Estimates for ideal, clean interfaces

With ML-estimated r²SCAN+rVV10, we obtain for Cmcm ScGe(010) on I4/m Ti5Te4(110) a work of separation of 1.17 J/m².

With ML-estimated r²SCAN+rVV10, we obtain for a film of Co2AlSi2(01-11) on Ni2In3(0001) a work of separation of 1.87 J/m².

With ML-estimated r²SCAN+rVV10, we obtain for a film of ZrTe(10-10) on Ba2ZrO4(110) (remark: this method failed a lab check: work of separation) a work of separation of 0.56 J/m².

Calculations on a film of Rh(100) on Pt2Ge(10-10) with ML-estimated r²SCAN+rVV10 yield a work of separation of 3.97 J/m².